Calculated results with some random noise added

| Crystal | Space group | System | Theory | Remark | Result |
|---|---|---|---|---|---|
| alpha-quartz SiO2 | P3221 | As on Si's site next to Zr on Si's site | approximate HSE06 | the host may rearrange around As_Si–Zr_Si(-1) | (-1/+1) level relative to the valence band maximum 3.82 eV |
| monoclinic hafnia | - | (N_O + Nb_Hf) complex | approximate HSE06 | N_O–Nb_Hf(+6) may not be converged | (+5/+6) level relative to the valence band maximum 0.29 eV |